# Learned estimates of DFT results for known or invented materials (not first-principles results)

* triclinic In4Sn3Se12 (P-1): ML-r2SCAN effective LO phonon energy ħω_LO 18.5 meV
* orthorhombic BaGeTe2 (Pmc21): ML-r2SCAN+rVV10 and r2SCAN effective LO phonon energy ħω_LO 15.4 meV
* trigonal Pb3S3(SnO6)(PO4)2 (P321): ML-r2SCAN effective LO phonon energy ħω_LO 35.0 meV
* monoclinic TlHfF7 (P21): ML-r2SCAN effective LO phonon energy ħω_LO 42.2 meV